Machine-learning estimates, not calculations

With ML-predicted HSE06 hybrid DFT, we obtain for C on Hf's site next to Nb on Hf's site in HfO2 in Pca21 (remark: shallow levels aren't counted) a trap level Et − Ev (6−/7−) of 6.01 eV.

With estimated HSE06 hybrid DFT, we obtain for a complex of selenium at the oxygen position and calcium at the gallium position in β-Ga₂O₃ (remark: shallow levels aren't counted) a trap level Et − Ev (3+/1+) of 1.21 eV.

With estimated HSE06 hybrid DFT, we obtain for a complex of indium at the zirconium position and germanium at the zirconium position in monoclinic ZrO₂ (remark: shallow levels aren't counted) a trap level Et − Ev (1−/3−) of 3.89 eV.

Calculations on As on O's site next to interstitial Cl in theta-Al2O3 in C2/m with ML-HSE06 hybrid DFT (remark: shallow levels aren't counted) yield a trap level Et − Ev (0/1−) of 3.75 eV.

Calculations on a complex of an oxygen vacancy and lithium at the hafnium position in HfZrO₄ in Pc, No. 7 (modeled as an ordered alloy) with estimated HSE06 hybrid DFT (remark: shallow levels aren't counted) yield a trap level Et − Ev (2−/3−) of 4.9 eV.

Calculations on a complex of nickel at an interstitial site and antimony at the tin position in rutile SnO₂ with surrogate HSE06 hybrid DFT (remark: shallow levels aren't counted) yield a trap level Et − Ev (3+/2+) of 1.48 eV.

Calculations on Sb on Al's site next to Sn on Al's site in wurtzite AlN in P63mc with ML-estimated HSE06 hybrid DFT (remark: shallow levels aren't counted) yield a trap level Et − Ev (1−/2−) of 5.55 eV.

Calculations on Mn on Mo's site next to a vacancy of Mo in 2H-MoS2 in P63/mmc with surrogate HSE06 hybrid DFT (remark: shallow levels aren't counted) yield a trap level Et − Ev (1−/2−) of 0.99 eV.